Surrogate-model predictions for real and hypothetical materials (not first-principles results).

Calculations on Sr3WO6 (Cc) with ML-HSE06 hybrid DFT yield a high-frequency dielectric constant of 3.64.

With ML-r2SCAN meta-GGA, we obtain for VScCa2O6 (P21/c, no. 14) a high-frequency dielectric constant of 5.86.

Calculations on Li3Ni2SbO6 (C2/c) with ML-r2SCAN0 yield a high-frequency dielectric constant of 3.46.

Calculations on palladium(IV) oxide (PdO2) (R-3, no. 148) with ML-HSE06 hybrid DFT yield a high-frequency dielectric constant of 8.3.

Calculations on InCd7P16 (P1, no. 1) with ML-r2SCAN meta-GGA yield a clamped-ion permittivity ε∞ computed with the r2SCAN functional of 10.0.

Calculations on EuKSiS4 (P21, no. 4) with ML-HSE06 hybrid DFT yield a high-frequency dielectric constant of 4.65.

Calculations on Ag2SiS3 (C2/c, no. 15) with ML-r2SCAN meta-GGA yield a clamped-ion permittivity ε∞ computed with the r2SCAN functional of 6.37.

Calculations on Pt3Sr2O8 (R-3m, no. 166) with ML-HSE06 hybrid DFT yield a high-frequency dielectric constant of 4.70.

Calculations on Lu3AsSe3 (I4132) with ML-r2SCAN meta-GGA yield a high-frequency dielectric constant of 8.3.

With ML-r2SCAN meta-GGA, we obtain for Ag14In3Nb2Y9S30 (Ia-3, no. 206) a clamped-ion permittivity ε∞ computed with the r2SCAN functional of 8.7.

With ML-r2SCAN and PBEsol, we obtain for TlKO (C2/m, no. 12) a high-frequency dielectric constant of 5.45.

Calculations on ZrSrOF4 (Pbcm, no. 57) with ML-HSE06 hybrid DFT yield a high-frequency dielectric constant of 2.59.

Calculations on SrErAl3SiO3Br4 (P63mc) with ML-r2SCANh yield a high-frequency dielectric constant of 3.84.

With ML-HSEsol, we obtain for SnTa3MgNO9 (Pmc21, no. 26) a high-frequency dielectric constant of 4.54.

With ML-r2SCAN meta-GGA, we obtain for TaAg3As2S2 (Cmm2, no. 35) a high-frequency dielectric constant of 8.6.

Calculations on Mg4CdTe5 (P3m1) with ML-HSE06 hybrid DFT yield a high-frequency dielectric constant of 5.33.

With ML-r2SCAN meta-GGA, we obtain for CaZr2F10 (C2/c) a high-frequency dielectric constant of 2.14.

Calculations on Ca5BaP4 (P-3m1, no. 164) with ML-HSE06 hybrid DFT yield a high-frequency dielectric constant of 6.33.

With ML-HSE06 hybrid DFT, we obtain for In2CoTe4 (Cm, no. 8) a high-frequency dielectric constant of 9.5.

Calculations on Nb3VO22S4 (P1, no. 1) with ML-r2SCAN meta-GGA yield a high-frequency dielectric constant of 3.78.

Calculations on LiBrO3 (Pmc21, no. 26) with ML-HSE06 hybrid DFT yield a high-frequency dielectric constant of 2.84.

Calculations on Y3O4 (P21/c, no. 14) with ML-r2SCANh yield a high-frequency dielectric constant of 5.05.

Calculations on Yb8H16Cl7O16F (Cc, no. 9) with ML-r2SCAN meta-GGA yield a high-frequency dielectric constant of 3.49.

Calculations on wurtzite-stannite copper zinc tin sulphide with ML-r2SCAN meta-GGA yield a high-frequency dielectric constant of 8.9.